Machine-learning estimates, not calculations

At the estimated HSE level, interstitial N next to interstitial Na in 4H-SiC (P63mc) shows a complex binding energy for neutral defects (energy released on pairing) of 2.45 eV. At the surrogate HSE level, the gallium self-interstitial next to a substitutional molybdenum impurity at the gallium site in beta-gallium(III) oxide (C2/m, #12) shows a complex binding energy for Mo_Ga⁰ + Gaᵢ⁺¹ + 2 e⁻ → (Mo_Ga-Gaᵢ)⁻¹ (energy released on pairing) of 0.8 eV. According to ML-predicted HSE, a substitutional tantalum impurity at the hafnium site next to a substitutional lutetium impurity at the hafnium site in ferroelectric orthorhombic hafnia has a complex binding energy for Fermi level at the host's own trapped hole's level (energy released on pairing) of -0.03 eV. At the ML-estimated HSE level, a substitutional tin atom next to a substitutional iodine atom in silicon-I shows a complex binding energy for I_Si⁺² + Sn_Si⁰ → (I_Si-Sn_Si)⁺² (energy released on pairing) of 0.24 eV. At the ML-predicted HSE level, a substitutional strontium impurity at the silicon site next to a substitutional germanium impurity at the silicon site in alpha-quartz silicon dioxide shows a complex binding energy for Ge_Si⁰ + Sr_Si⁻² → (Ge_Si-Sr_Si)⁻² (energy released on pairing) of 0.05 eV. According to surrogate HSE, carbon in an interstitial position next to a substitutional silicon impurity at the aluminum site in theta-aluminum oxide has a complex binding energy for neutral defects (energy released on pairing) of 2.57 eV.